A fitted model's guesses for real and hypothetical materials (not calculations).

BeMn₆NPSi₃Ta₆ (P3); ML-r²SCAN; E_f -0.56 eV/atom
β-Al1.5In0.25Ga0.25O3/β-Al0.75Ga1.25O3 on β-AlGaO3(−201); an ML model of a dielectric-dependent hybrid+SOC (remark: this method failed a lab check); CBM of β-Al₀.₇₅Ga₁.₂₅O₃ relative to β-Al₁.₅In₀.₂₅Ga₀.₂₅O₃ -0.38 eV
Ge₂HfZr₃(113) surface (Fmm2); ML-RPBE; RPBE adsorption energy of C 1.05 eV
Sr0.5Pb0.5HfO3/Ba0.5Sr0.5Zr0.75Sn0.25O3 on KTa0.75Nb0.25O3(001); an ML model of a dielectric-dependent hybrid+SOC (remark: this method failed a lab check); VBM of Sr₀.₅Pb₀.₅HfO₃ relative to Ba₀.₅Sr₀.₅Zr₀.₇₅Sn₀.₂₅O₃ 1.29 eV
C₉H₁₃N₅Tl₆ (P-1); ML-r2SCAN+rVV10; mh 1.52 m_e
BiCl₆CsK₂(100) surface (C2/c); ML-r²SCAN; VBM depth below vacuum 6.45 eV
Ag₂GaInTe₄(102) surface (I-4); ML-r2SCAN+rVV10; surface energy per unit area 0.43 J m-2
monolayer SnS on TiN(100); ML-r2SCAN+rVV10 with HSE06 band edges (remark: this method failed a lab check); barrier height ΦBn 0.27 eV